Machine-learning estimates, not calculations

Crystal, Symmetry, Case, Method, Remark, Result
tetragonal rutile tin dioxide, -, (Al_Sn + I_O) complex, estimated HSE06 hybrid DFT, shallow levels aren't counted, trap depth E_c − E_t (+2/+1) 1.88 eV
zirconium silicate, I41/amd, (Be_Zr + La_Zr) complex, ML-HSE06 hybrid DFT, shallow levels aren't counted, trap depth E_c − E_t (0/-1) 5.57 eV
quartz (silica), P3221, (Be_Si + O_i) complex, ML-predicted HSE06 hybrid DFT, shallow levels aren't counted, trap depth E_c − E_t (+2/+1) 7.56 eV
rutile titanium dioxide, P42/mnm, (Ti_i + Ti_i) complex, estimated HSE06 hybrid DFT, shallow levels aren't counted, trap depth E_c − E_t (+8/+6) 1.13 eV
m-hafnia, -, (Ta_Hf + W_Hf) complex, ML-HSE06 hybrid DFT, shallow levels aren't counted, trap depth E_c − E_t (+2/+1) 2.41 eV
aluminum nitride, -, (Mn_Al + S_N) complex, ML-estimated HSE06 hybrid DFT, shallow levels aren't counted, trap depth E_c − E_t (0/-1) 0.2 eV
sinoite (disilicon dinitride oxide), -, (Vac_N + H_i) complex, estimated HSE06 hybrid DFT, shallow levels aren't counted, trap depth E_c − E_t (0/-2) 1.24 eV
silicon, -, (Co_i + H_i) complex, ML-estimated HSE06 hybrid DFT, shallow levels aren't counted, trap depth E_c − E_t (+2/0) 1.08 eV